## hexagonal Ti6PtSb2 (10-10) surface (P-62m)
ML-DFT (r2SCAN) results
r²SCAN adsorption energy of HCOO: -3.88 eV

## OsNi/hafnium oxide
ML-DFT (r2SCAN) results
remark: a learned potential made the glass
unrelaxed interfacial separation energy per unit area: 2.08 J/m2